Estimates from a network trained on simulations for possibly hypothetical materials.

Rh₆Ga₂In [C2/m] | ML-DFT-r2SCAN | unscreened Drude plasma energy: 3.3 eV
Sc₆In₄Cu₅Sb₅Te₁₀ [R3̄m] | ML-r2SCAN+rVV10 | unscreened Drude plasma energy: 1.6 eV
Y2Ni2Rh4B [I4/mmm] | ML-DFT-r2SCAN | unscreened Drude plasma energy: 4.0 eV
La₃Ga₂Ge₄ [C2/m] | ML-DFT-r2SCAN | unscreened Drude plasma energy: 3.7 eV
Hf4TeS5 [C2/m] | ML-DFT-r2SCAN | unscreened Drude plasma energy: 2.9 eV
CaRh₃Cu₂ [P6/mmm] | ML-DFT-r2SCAN | unscreened Drude plasma energy: 3.9 eV
TiNbSbB [P6̄m2] | ML-DFT-r2SCAN | unscreened Drude plasma energy: 3.9 eV
LaAu₂GaSi [P4/nmm] | ML-DFT-r2SCAN | unscreened Drude plasma energy: 5.1 eV
Y₃P₄Al₂ [C2/m] | ML-DFT-r2SCAN | unscreened Drude plasma energy: 3.2 eV
Sr₃Ag₂Al₉ [Immm] | ML-DFT-r2SCAN | unscreened Drude plasma energy: 3.4 eV
Gd2Co2Zn [Fd-3m] | ML-DFT-r2SCAN | unscreened Drude plasma energy: 2.8 eV
Y₂ZrMg₆ [C2/m] | ML-DFT-r2SCAN | unscreened Drude plasma energy: 2.8 eV
V3N2 [R-3c] | ML-DFT-r2SCAN | unscreened Drude plasma energy: 3.4 eV
Mn₄Cr₂Co₂Au [I4/m] | ML-DFT-r2SCAN | unscreened Drude plasma energy: 3.2 eV
Nb₄MnRu₃ [P4/mmm] | ML-DFT-r2SCAN | unscreened Drude plasma energy: 4.4 eV
Cu₂CoO [P4/mmm] | ML-DFT-r2SCAN | unscreened Drude plasma energy: 2.2 eV
Sc₂Al₈Au [C2/m] | ML-DFT-r2SCAN | unscreened Drude plasma energy: 4.2 eV
SrPd₂Ga [P6₃/mmc] | ML-DFT-r2SCAN | unscreened Drude plasma energy: 5.7 eV
Cd6SiSnPd [P-62m] | ML-DFT-r2SCAN | unscreened Drude plasma energy: 5.2 eV
ZrAuZn₆ [P4/mmm] | ML-DFT-r2SCAN | unscreened Drude plasma energy: 5.1 eV
Zr5Zn2Bi [I4/mcm] | ML-DFT-r2SCAN | unscreened Drude plasma energy: 2.2 eV
Y₂Ag₄ZnPt₂ [C2/m] | ML-DFT-r2SCAN | unscreened Drude plasma energy: 4.3 eV
YNi₃Sn₂ [P6̄2m] | ML-DFT-r2SCAN | unscreened Drude plasma energy: 2.9 eV
Ca2LaTi9 [R-3m] | ML-DFT-r2SCAN | unscreened Drude plasma energy: 2.0 eV